INF4 in I4 was studied in ML-r²SCAN+rVV10, where its bulk modulus equals 15 GPa.
orthorhombic Zr₄ZnTe₃ in Cmmm was studied in ML-r²SCAN+rVV10, where its bulk modulus equals 90 GPa.
Within ML-DFT-r2SCAN, monoclinic GeIrO₄ in P2/m is found to have a bulk modulus of 264 GPa.
Within ML-DFT-r2SCAN, NbFeSi2 in P21 is found to have a bulk modulus of 182 GPa.
Nb2Sb in Cmcm was studied in ML-r²SCAN+D4, where its bulk modulus equals 143 GPa.
Within ML-DFT-r2SCAN, rhombohedral Mg₄ZrAu₅ in R3̄m is found to have a bulk modulus of 100 GPa.
Within ML-DFT-r2SCAN, monoclinic Be₂AgIr₄Pt₄ in C2/m is found to have a bulk modulus of 254 GPa.
K3Zn2Pd2 in P-3c1 was studied in ML-DFT-r2SCAN, where its bulk modulus equals 17 GPa.
Pr4V5Zn4O22 in P-1 was studied in ML-r²SCAN+U, where its bulk modulus equals 110 GPa.
Within ML-r²SCAN+rVV10, PdPbSe4 in Pmma is found to have a bulk modulus of 41 GPa.
triclinic Zr₄InC₂Te in P1̄ was studied in ML-DFT-r2SCAN, where its bulk modulus equals 125 GPa.
Within ML-DFT-r2SCAN, Er6Lu4Ta2Ge13 in Pnma is found to have a bulk modulus of 97 GPa.